crystal  space group  functional  strongest infrared line's intensity [km/mol]
Co2(AsO4)Cl  P21/m, no. 11  ML-r²SCAN+U and HSE06  759
DyAsS3  R3m, no. 160  ML-r²SCAN  1068
YCu3Sc2S6  P31m, no. 157  ML-r²SCAN+rVV10 and r²SCAN  1981
Y3NaO6  Cmc21  ML-r²SCAN and HSE06  1096
AgZn2GaSe2S2  Cm, no. 8  ML-r²SCAN+rVV10 and r²SCAN  359
NaSi(HPO4)F  Pnma, no. 62  ML-r²SCAN+rVV10 and r²SCAN  1422
Ba3Mn2HfO9  P63/mmc  ML-r²SCAN+U and HSE06  4373
K3GaN2  Ibam, no. 72  ML-r²SCAN  1160
SrAu2Se2  I41/amd  ML-r²SCAN+rVV10 and r²SCAN  162
In3Fe5O12  Ia-3d, no. 230  ML-r²SCAN  4270
Lu(SO3)Cl  I-42d  ML-r²SCAN  1209
CoY2SiO4  Cm, no. 8  ML-r²SCAN+U and HSE06  1215
AgGa3P2Se2  P-4m2, no. 115  ML-r²SCAN  779
SrB2O4  R3c, no. 161  ML-r²SCAN  1591
NaHf(HPO4)F  Pnma, no. 62  ML-r²SCAN+rVV10 and r²SCAN  1295
Ca3NbN3  Cmcm, no. 63  ML-r²SCAN  1626
BaMgCoO3  C2/m  ML-r²SCAN  626
SnPSe  Pnna, no. 52  ML-r²SCAN+rVV10 and r²SCAN  113
TcH3Hf2O2Cl2  P-1  ML-r²SCAN+rVV10 and HSE06  1548
La3WO6(BO3)  P63  ML-r²SCAN  2648
Rb8CaMg3H16  I4/mmm, no. 139  ML-r²SCAN  9134
Cs4OF2  Cmmm, no. 65  ML-r²SCAN and HSE06  644
RbUO3Br  P21/m, no. 11  ML-r²SCAN  1258
Cu(O2)2Cl2  Pca21, no. 29  ML-r²SCAN+rVV10 and HSE06  552